At the ML-r2SCAN level, amorphous Al$_{19}$Te$_{57}$S$_{24}$ (remark: a learned potential made the glass) shows a static dielectric constant of 22.8.